Estimated by a model fitted to DFT

Calculations on orthorhombic RuSb₂(010) on top of tetragonal CdGeAs₂(101) with surrogate r2SCAN+rVV10 yield an interface separation energy of 1.03 J/m^2. With surrogate r2SCAN+rVV10, we obtain for orthorhombic V₃B₄(001) on top of cubic RuSe₂(100) (remark: this method failed a lab check: work of separation) an interface separation energy of 2.86 J/m^2. Calculations on NaCl-type KI(100) on top of sulvanite-type Cu₃VSe₄(100) with surrogate r2SCAN+rVV10 yield an interface separation energy of 0.5 J/m^2. With surrogate r2SCAN+rVV10, we obtain for bct In(001) on top of trigonal SnS₂(0001) (remark: this method failed a lab check: work of separation) an interface separation energy of 0.44 J/m^2.